# Neural-network predictions for known or invented materials

rhombohedral Au9Si in R-3m by ML-r2SCAN → K_0 141 GPa
GaAs0.5Sb0.5/Al0.4375Ga0.5625Sb on InP(001) by ML-HSE06 with spin–orbit coupling (remark: this method failed a lab check) → valence band offset ΔE_v (positive if lower in the second layer) -0.3 eV
amorphous germanium-arsenic-selenium (60 at.% Ge, 10 at.% As and 30 at.% Se) by ML-r2SCAN with HSE06's shift (remark: a learned potential made the glass; this method failed a lab check) → estimated Tauc gap energy E_T 0.5 eV
orthorhombic La3PdCu3 in Cmcm, (010) slab by ML-r2SCAN → electron work function 2.5 eV
LaZn2GaTeAs2O in P4bm by ML-HSE06 → heat of formation -1.1 eV per atom
film of Ta5Si3 on SiGe(110) by ML-r2SCAN → γ_int 1.5 J/m²
IrGa in Pm-3m, neutral Ir vacancy, Ir-rich by ML-r2SCAN → defect formation enthalpy ΔH_f -0.2 eV
triclinic Mg2Ag9In in P-1 by ML-r2SCAN → estimated band gap 0.0 eV